At the ML-r²SCAN level, Mg2ScIn3Cu9Sn (R3m) shows a maximum plasma frequency of 4.92 eV.
According to ML-r²SCAN+U, Sr₃Hf₂O₆ (Immm, #71) has a maximum plasma frequency of 1.77 eV.
According to ML-r²SCAN, CoTiN₂ (R3m, #160) has a maximum plasma frequency of 2.02 eV.
At the ML-r²SCAN level, Ni₅CoIn₆ (Cmmm, #65) shows a maximum plasma frequency of 5.16 eV.
According to ML-r²SCAN+rVV10, HfTi3S6 (R-3) has a maximum plasma frequency of 2.23 eV.
At the ML-r²SCAN level, Ba₂CoZn (Cmcm, #63) shows a maximum plasma frequency of 2.30 eV.
According to ML-r²SCAN, Mo₅ReSbTe₇ (P1, #1) has a maximum plasma frequency of 0.61 eV.
At the ML-r²SCAN level, Cr₄W₅ (C2/m, #12) shows a maximum plasma frequency of 4.51 eV.
At the ML-r²SCAN level, CeCu2RuSe2O2 (C2/m) shows a maximum plasma frequency of 1.56 eV.
At the ML-r²SCAN level, YNiSn (P42/mmc) shows a maximum plasma frequency of 4.06 eV.
At the ML-r²SCAN level, Ti₂PdPt₃In₄ (P4̄m2, #115) shows a maximum plasma frequency of 3.52 eV.
At the ML-r²SCAN level, Cu15In4Bi (P4/mmm) shows a maximum plasma frequency of 7.24 eV.
According to ML-r²SCAN, Zr₃RhIn₂ (Cmmm, #65) has a maximum plasma frequency of 3.34 eV.
According to ML-r²SCAN, Ta₅Co₄Ir (P4/mmm, #123) has a maximum plasma frequency of 4.76 eV.
At the ML-r²SCAN+rVV10 level, Ca₅Bi₂As (C2/c, #15) shows a maximum plasma frequency of 0.75 eV.
At the ML-r²SCAN+rVV10 level, AgPtS₄ (C2/m, #12) shows a maximum plasma frequency of 3.24 eV.